Output of a DFT surrogate for possibly hypothetical materials (not simulated directly)

Within ML-r2SCAN+rVV10 with HSE06 band edges, oxygen substituting for iodine in bismuth iodide (BiI3) in R-3, no. 148 (remark: further charges may be stable) is found to have a (1-/0) level relative to the valence band maximum of 0.8 eV.